A fitted model's guesses for known or invented materials:

KPt2 (P6/mmm), (21-31) surface / ML-r2SCAN+rVV10 / E_vac − E_F 3.47 eV
AgSc5Se8 (P-42m, #111), vacant Ag site (Va_{Ag}), under the most favorable growth conditions for the defect / ML-r2SCAN+rVV10 with HSE06 band edges (remark: further charges may be stable) / defect formation energy with E_F halfway between the VBM and CBM -0.03 eV
P63/mmc V2GaC(0001) on F-43m TaRuSb(110) / ML-r2SCAN+rVV10 with HSE06 band edges (remark: this method failed a lab check) / Schottky barrier Φ_n 0.48 eV
Ag2Al9La3 (Immm, #71) / ML-r²SCAN / formation energy from the elements -0.42 eV per atom
CaMg3Fe8O16 (P21/c), Fe on Ca's site / ML-DD-RSH-CAM (remark: further charges may be stable) / ε(0/-) − E_v 4.02 eV
MnZnSeSO8 (P-1) / ML-r2SCAN+U / estimated VBM–CBM gap 2.65 eV
CaAu5/AlN(10-10) Schottky contact / ML-r²SCAN / interface energy 1.20 J/m2
P-4m2 InGaSb2(100) [zincblende (110)] on top of Pmc21 AlInN2(110) [wurtzite (10-10)] / ML-r2SCAN+rVV10 with HSE06 band edges / valence band offset (InGaSb2 relative to AlInN2) 1.97 eV
Sb(0001) on a MoSi-terminated Mo3Si(001) (A15 type) substrate / ML-r2SCAN+rVV10 (remark: this method failed a lab check) / work of separation W_sep 1.75 J/m2
Se2Si (I-42d, #122), (Si_Se + Se_Si) defect complex, charge: 0 / ML-r2SCAN+rVV10 / ΔE for site exchange of a nearby atom pair 4.61 eV
oxygen in aluminum at 800 K / ML-r²SCAN / free energy of solute segregation to grain boundaries -0.30 eV
CuLu2S4Tl (Cmcm, #63) / ML-r2SCAN+D4 / Tr(κ_L)/3 of the isotopically pure material at room temperature (BTE, r2SCAN functional) 1.72 W/mK